Learned estimates of DFT results for materials that may not exist

When ZnAl2GeAs4 (space group I-4) is calculated with an ML model of an optimally tuned hybrid with spin-orbit coupling, the estimated energy gap is 1.62 eV.
When Hg on the Be site (Hg_Be) in Be₂HgSe₃ (space group Cc) (defect formation energy minimized over growth conditions) is calculated with ML-r2SCAN+rVV10 with HSE06 band edges (remark: further charges may be stable), the defect formation energy E^f for a mid-gap Fermi level is 0.31 eV.
When ZnBaSrP₂ (space group Cmc2₁) is calculated with ML-r2SCAN+rVV10, the elastic shear modulus is 28.0 GPa.
We ran ML-r2SCAN meta-GGA on an amorphous SiO₂–HfO₂ dielectric stack incorporating a layer of Ba–Th–O with cation fractions of 75% Ba and 25% Th (remark: a learned potential made the glass; this method failed a lab check; the HfO2 is largely crystalline) and found that its change in threshold voltage is -1.148 V.
When N at the As position (N_As) in chalcopyrite Ga₂SbAs is calculated with ML-r2SCAN+rVV10 with HSE06 band edges (remark: further charges may be stable), the ε(0/1−) − E_v is 1.09 eV.
When Sn₃BaO₄ (space group P2₁/c) is calculated with ML-r2SCAN meta-GGA, the ε(0) is 13.0.
When Nb₂SrS₄ (space group Pbcm) is calculated with ML-HSE06 hybrid DFT, the estimated energy gap is 1.11 eV.
When dilute-limit Te incorporation in Hf (space group P6₃/mmc) is calculated with ML-r2SCAN meta-GGA, the heat of solution ΔH_sol from the pure element is -0.29 eV.